Estimated by a model fitted to DFT

surrogate HSE06 gives a nearest-neighbor pair of a sodium atom at an interstitial site and a manganese interstitial in m-ZrO2 a complex binding energy, Mn_i(+1) + Na_i(+1) → Mn_i–Na_i(+2) of 0.02 eV.

ML-estimated HSE06 gives the nearest-neighbour pair of the Na-on-Hf substitution and C substituting for O in baddeleyite-type HfO2 a binding energy (positive if they attract) (C_O(+4) + Na_Hf(-3) → C_O–Na_Hf(+1)) of 4.01 eV.

estimated HSE06 predicts that Fe substituting for Si beside B replacing a Si atom in β-SiC has a binding energy in the neutral charge state of 0.71 eV.

estimated HSE06 gives Sr interstitial in charge state +2 in Al2O3 (C2/m) (θ-phase) a kinetic barrier to long-range diffusion of 1.01 eV.

ML-estimated HSE06 predicts that one Cr atom in an interstitial position and substitutional Cu on the B site on neighbouring sites in cubic BN (remark: shallow levels aren't counted) has a thermodynamic charge transition level (+1/0) from the valence band of 1.7 eV.

ML-predicted r2SCAN predicts that Si-site Lu with an adjacent Si vacancy carrying total charge +1 in Si (Fd-3m) (diamond-cubic) has a migration barrier of 2.86 eV.

ML-predicted HSE06 predicts that Ni on Zn's site next to interstitial C in wurtzite ZnO (remark: shallow levels aren't counted) has a thermodynamic +2/+1 level above the valence band of 1.05 eV.

estimated HSE06 gives a H_i interstitial beside interstitial copper in α-quartz SiO2 a complex binding energy for total charge 0 of 2.32 eV.